At the ML-r2SCAN meta-GGA level, a (12-32) slab of rhombohedral Sm2Ir3Zn (space group R-3m, #166) shows a workfunction of 3.58 eV.

At the ML-r2SCAN+rVV10 level, bilayer LuTe3 (remark: this method failed a lab check) shows a reversible work of separation per unit interface area of 0.391 J/m².

According to ML-r2SCAN+U, triclinic Cu2Nb2S7 (space group P-1, #2) has a heat of formation of -0.70 eV atom⁻¹.

At the ML-r2SCAN with HSE06 band edges level, a N_{Se} center in tetragonal Cu3PSe4 (copper selenophosphate) (space group I-42m, #121) (remark: further charges may be stable) shows a (−1/0) acceptor level above the valence band of 0.01 eV.

At the ML-r2SCAN with HSE06 band edges level, a film of Ni2B on α-Ga2O3(0001) (remark: this method failed a lab check) shows a Schottky barrier Φn of 0.67 eV.

According to ML-HSE06 on a learned potential's paths, copper vacancy hopping in triclinic YCu3O6 (space group P-1, #2) (ion charge: 3, path: the easiest) has an Em of 1.43 eV.

At the ML-r2SCAN meta-GGA level, amorphous Si0.75Sr0.25O0.55N0.8 (remark: a learned potential made the glass) shows an ε(0) of 9.4.

According to ML-r2SCAN with HSE06 band edges, a film of Sn4As3 on ZnO(000-1) (remark: this method failed a lab check) has a Schottky barrier Φn of 0.34 eV.

According to ML-r2SCAN meta-GGA, a (113) slab of orthorhombic RuNbO4 (space group Cmmm, #65) has a workfunction of 5.23 eV.

At the ML-r2SCAN+rVV10 level, Pm-3m SrTiO3(110) on Fddd TiSi2(111) (remark: this method failed a lab check) shows a work of separation (WoS) of 1.24 J/m².

According to ML-r2SCAN meta-GGA, a neutral C vacancy in YB2C (space group Pbam) (C-rich) has a formation energy E_f of 2.58 eV.

At the ML model of a dielectric-dependent hybrid+SOC level, the junction between PbZr0.75Sn0.25O3 and Ba0.5Sr0.5TiO3, strained to K0.5Na0.5Ta0.5Nb0.5O3 (001) (remark: this method failed a lab check) shows a valence-band edge of PbZr0.75Sn0.25O3 above that of Ba0.5Sr0.5TiO3 of 0.47 eV.

According to ML-r2SCAN meta-GGA, a (010) slab of triclinic CaRuO4 (space group P-1, #2) has a surface energy per unit area of 0.59 J/m².

According to ML-HSE06 hybrid DFT, cubic BaMg3Fe2Os2O12 (space group Pn-3, #201) has a predicted E_gap of 2.00 eV.

At the ML-r2SCAN+rVV10 level, Sr2AuS (space group P4/mmm) shows a free-carrier plasma frequency of 3.79 eV.

According to an ML model of a dielectric-dependent hybrid+SOC, the junction between K0.5Na0.5NbO3 and PbTi0.25Ge0.75O3, strained to GdScO3 (001) (remark: this method failed a lab check) has a conduction-band edge of PbTi0.25Ge0.75O3 above that of K0.5Na0.5NbO3 of 0.45 eV.

At the ML-r2SCAN meta-GGA level, orthorhombic Be6Nb2Si3Te4O25 (space group Pbcn, #60) shows a heat of formation of -2.37 eV atom⁻¹.

At the ML-r2SCAN meta-GGA level, amorphous Si0.91Zr0.09O0.53N0.98 (remark: a learned potential made the glass) shows an ε(0) of 8.3.

According to ML-r2SCAN+rVV10, amorphous CaO–ZnO–SnO2–Al2O3 (45 mol% CaO, 33.5 mol% ZnO, 16.8 mol% SnO2, 4.7 mol% Al2O3) (remark: a learned potential made the glass) has an E_form of -2.41 eV atom⁻¹.

At the ML-r2SCAN+U level, rhombohedral MnWO4 (manganese(II) tungstate) (space group R3m, #160) (at T = 300 K) shows a lattice contribution to thermal conductivity in the isotopically pure limit of 5.2 W/m-K.

According to ML-r2SCAN meta-GGA, a (10-12) slab of hexagonal OsIr (space group P-6m2, #187) has an adsorption energy E_ads of N at the r2SCAN level of -1.22 eV.

According to ML-r2SCAN meta-GGA, tetragonal La2Ir3CuSi4 (space group P-4m2, #115) has a free-carrier plasma frequency of 4.00 eV.

At the ML-HSE06 hybrid DFT level, SrHfTi2O7 (space group C2) shows a clamped-ion dielectric permittivity ε(∞) of 3.80.

According to ML-r2SCAN+U, monoclinic Sr4Mn2WO7F6 (space group C2/c, #15) has a hole eff. mass of 5.1 m_0.